{"formula": "monoclinic Lu3PdV3OsB16", "sg": "Pm, #6", "xc": "ML-HSE06 hybrid DFT", "energy of formation [eV per atom]": -0.66}
{"formula": "hexagonal YHfZr3C4Sb", "sg": "P6_3mc, #186", "xc": "ML-r2SCAN meta-GGA", "energy of formation [eV per atom]": -0.95}
{"formula": "rhombohedral Ba3PbNiO6 (barium lead nickel oxide)", "sg": "R3, #146", "xc": "ML-r2SCAN+U", "energy of formation [eV per atom]": -2.18}
{"formula": "tetragonal K2ZnSi4O10", "sg": "P4/mcc, #124", "xc": "ML-r2SCAN meta-GGA", "energy of formation [eV per atom]": -2.75}
{"formula": "Cs4CdSbAs", "sg": "R3m", "xc": "ML-HSE06 hybrid DFT", "energy of formation [eV per atom]": -0.47}
{"formula": "monoclinic C20H14F2N2", "sg": "P2_1/c, #14", "xc": "ML-r2SCAN+rVV10", "energy of formation [eV per atom]": -0.07}
{"formula": "rhombohedral La6IrO12 (lanthanum iridium oxide)", "sg": "R-3, #148", "xc": "ML-HSE06 hybrid DFT", "energy of formation [eV per atom]": -2.97}
{"formula": "monoclinic intermetallic MnNi5", "sg": "C2/m, #12", "xc": "ML-vdW-DF-cx", "energy of formation [eV per atom]": -0.01}